Estimated by a model fitted to DFT

ML-HSE06 predicts that the Nb-Zr pair (Nb_Zn–Zr_Zn) in zinc telluride (ZnTe) has a binding energy for E_F at the VBM (energy released on pairing) of -0.42 eV.
ML-predicted HSE06 predicts that B on Sn's site next to Ba on Sn's site in rutile SnO2 [P42/mnm] (remark: shallow levels aren't counted) has an E(−/0) - E_VBM of 1.1 eV.
surrogate HSE06 predicts that the Ca-Ca pair (Ca_In–Ca_In) in bixbyite indium oxide (remark: shallow levels aren't counted) has an E(2−/−) - E_VBM of 1.41 eV.
ML-estimated r²SCAN predicts that migration of the Si interstitial in zirconia (ZrO2) [P4_2/nmc] (tetragonal, q=-2) has a migration barrier of 1.25 eV.
ML-predicted HSE06 predicts that Al on In's site next to a vacancy of In in CuAu-I ordered InGaAs2 [P-4m2] (an ordered alloy) has a binding energy for Al_In^0 + v_In^2- ⇌ (Al_In–v_In)^2- (energy released on pairing) of 0.06 eV.
ML-HSE06 predicts that the C-Li pair (C_i–Li_i) in germanium (Ge) (remark: shallow levels aren't counted) has an E(−/0) - E_VBM of 0.73 eV.
ML-predicted HSE06 gives the Nb-K pair (Nb_Zn–K_i) in IGZO (InGaZnO4) [P2/m] (ordered alloy phase) a binding energy for Nb_Zn^2+ + K_i^+ ⇌ (Nb_Zn–K_i)^3+ (energy released on pairing) of -0.59 eV.
surrogate HSE06 gives the Sn-Ti pair (Sn_Ga–Ti_Ga) in gallium nitride (GaN) a binding energy for Sn_Ga^+ + Ti_Ga^0 ⇌ (Sn_Ga–Ti_Ga)^+ (energy released on pairing) of 0.05 eV.
ML-predicted r²SCAN predicts that migration of the Ta interstitial in silicon carbide (SiC) [F-43m] (3C, q=+2) has a migration barrier of 1.84 eV.
ML-estimated HSE06 predicts that N on O's site next to a vacancy of Hf in HfO2 [Pca21] has a binding energy for N_O^3+ + v_Hf^0 ⇌ (N_O–v_Hf)^3+ (energy released on pairing) of 5.73 eV.
estimated r²SCAN predicts that migration of the Ru interstitial in gallium phosphide (GaP) (q=+1) has a migration barrier of 0.79 eV.
ML-HSE06 gives migration of the Co interstitial in yttrium fluoride (YF3) [Pnma] (orthorhombic, q=0) a migration barrier of 0.75 eV.